# Output of a DFT surrogate for materials that may not exist (not first-principles results)

Calculations on a (11$\bar{2}$2) slab of hexagonal Pb$_7$Cl$_2$F$_{12}$ (P$\bar{6}$) with ML-r2SCAN yield a surface energy of 0.36 J/m².